amorphous Hf50Ba24Si18Zr8 oxynitride with 62% N / ML-r2SCAN+rVV10 (remark: a learned potential made the glass) / Young's modulus: 103 GPa
amorphous Si47C38N15 at 2.359 g/cm³ / ML-r2SCAN+rVV10 (remark: a learned potential made the glass) / Young's modulus: 186 GPa
amorphous Ta48Zr28Bi19Co5 oxide / ML-r2SCAN+rVV10 (remark: a learned potential made the glass) / Young's modulus: 92 GPa
amorphous lutetium magnesium oxynitride (Mg/(Lu+Mg) = 0.34, N/(N+O) = 0.5) / ML-r2SCAN+rVV10 (remark: a learned potential made the glass) / Young's modulus: 119 GPa
a-Se0.46Al0.28Sb0.26 / ML-r2SCAN+rVV10 (remark: a learned potential made the glass) / Young's modulus: 35.1 GPa
a-Mo0.49Zr0.19H0.19P0.13 / ML-DFT-r2SCAN (remark: a learned potential made the glass; the modulus is about 15% above a fully relaxed glass's) / Young's modulus: 153 GPa
a-Te0.51Se0.37Mg0.12 / ML-r2SCAN+rVV10 (remark: a learned potential made the glass) / Young's modulus: 20.8 GPa
a-Bi0.57La0.25Si0.18O1.59 / ML-r2SCAN+rVV10 (remark: a learned potential made the glass) / Young's modulus: 52.0 GPa